Machine-learning estimates, not calculations

- wurtzite GaN, interstitial Ga immediately neighbouring Ta occupying one Ga site: ML-estimated HSE06 (remark: shallow levels aren't counted) energy of the +5/+3 transition above the valence band top 0.92 eV
- 3C-SiC, In_C-N_Si complex: ML-estimated HSE06 (remark: shallow levels aren't counted) transition level above valence band (+1/0) 0.93 eV
- m-HfO2, Fe on Hf's site next to S on O's site: ML-estimated HSE06 (remark: shallow levels aren't counted) location of ε(+3/+2) above the valence band edge 1.7 eV
- diamond cubic Si (space group Fd-3m), Al substituting for Si paired with a missing Si atom: ML-predicted HSE06 (remark: shallow levels aren't counted) +1/0 charge-state transition energy above the VBM 0.21 eV
- hexagonal La2O3, 1NN complex of In on the La sublattice with one Ni atom in an interstitial position: ML-predicted HSE06 (remark: shallow levels aren't counted) position of the 0/-2 level above the VBM 4.61 eV
- bixbyite In2O3, extra O atom between lattice sites immediately neighbouring the F_O substitutional defect: ML-HSE06 (remark: shallow levels aren't counted) ε(+1/-1) referenced to the valence band edge 1.63 eV
- α-Al2O3, nearest-neighbour pair of a single O interstitial and one Cl atom in an interstitial position: ML-estimated HSE06 (remark: shallow levels aren't counted) +1/0 thermodynamic level (from VBM) 3.11 eV
- α-CaF2, silicon at a calcium site paired with tantalum on the calcium site: ML-estimated HSE06 (remark: shallow levels aren't counted) ε(0/-1) − E_V 7.91 eV